formula & symmetry & case & method & E$_{form}$ [eV] \\
\hline
LuCdAsS & No. 62 & neutral missing S atom, S-rich & ML-r2SCAN+rVV10 & 4.3 \\
Ca$_2$TaWO$_6$ & No. 146 & neutral missing W atom, W-rich & ML-r2SCAN+U & 0.8 \\
Al$_2$CaC & No. 194 & neutral missing C atom, C-rich & ML-r2SCAN meta-GGA & 1.8 \\
Cs$_2$CuTaS$_4$ & No. 70 & neutral missing Cu atom, Cu-rich & ML-r2SCAN+rVV10 & 1.8 \\
Y$_{12}$ZnCu$_3$Ag$_2$ & No. 191 & neutral missing Zn atom, Zn-rich & ML-r2SCAN meta-GGA & 1.8 \\
SrY$_2$Te$_4$ & No. 166 & neutral missing Te atom, Te-rich & ML-r2SCAN+rVV10 & 4.0 \\
ordered InTe$_{0.5}$Se$_{0.5}$ & No. 187 & neutral missing Se atom, Se-rich & ML-r2SCAN+rVV10 & 2.8 \\
Ti$_5$AlAs$_2$ & No. 140 & neutral missing Al atom, Al-rich & ML-r2SCAN meta-GGA & 3.2 \\
BaGe$_2$SeS$_4$ & No. 5 & neutral missing S atom, S-rich & ML-r2SCAN+rVV10 & 1.3 \\
AgLa$_3$P$_2$Te$_2$ & No. 115 & neutral missing Te atom, Te-rich & ML-r2SCAN+rVV10 & 3.1 \\
SrAc$_2$Ta$_2$N$_6$ & No. 139 & neutral missing N atom, N-rich & ML-r2SCAN meta-GGA & 2.3 \\
Hf2MnMo3AuN7 & Pm & neutral N vacancy, N-rich & ML-r2SCAN meta-GGA & 1.1 \\
HfSn & No. 63 & neutral missing Sn atom, Sn-rich & ML-r2SCAN meta-GGA & 1.6 \\
CuPdS2 & Pmna & neutral Cu vacancy, Cu-rich & ML-r2SCAN meta-GGA & 1.4 \\
La6Pt2Sn & R-3m & neutral Pt vacancy, Pt-rich & ML-r2SCAN meta-GGA & 3.3 \\
Pt$_7$B$_4$C$_4$ & No. 71 & neutral missing C atom, C-rich & ML-r2SCAN meta-GGA & 0.0 \\
Ir$_6$O$_{13}$ & No. 12 & neutral missing O atom, O-rich & ML-r2SCAN+U & 2.7 \\
LaCo$_2$Al$_{20}$ & No. 194 & neutral missing La atom, La-rich & ML-r2SCAN meta-GGA & 2.5 \\
AlS2 & Pnnm & neutral S vacancy, S-rich & ML-r2SCAN meta-GGA & 0.4 \\
Y$_2$CuZn$_2$ & No. 12 & neutral missing Zn atom, Zn-rich & ML-r2SCAN meta-GGA & 1.3 \\
BaCuN$_2$ & No. 2 & neutral missing N atom, N-rich & ML-r2SCAN meta-GGA & 1.1 \\
AuLa$_3$Ca$_2$Pd$_3$As$_6$ & No. 146 & neutral missing La atom, La-rich & ML-r2SCAN meta-GGA & 5.9 \\
SrMnTa$_2$N$_4$ & No. 63 & neutral missing N atom, N-rich & ML-r2SCAN meta-GGA & 2.3 \\
Rh$_3$In$_2$Se$_2$ & No. 166 & neutral missing Rh atom, Rh-rich & ML-r2SCAN meta-GGA & 1.0 \\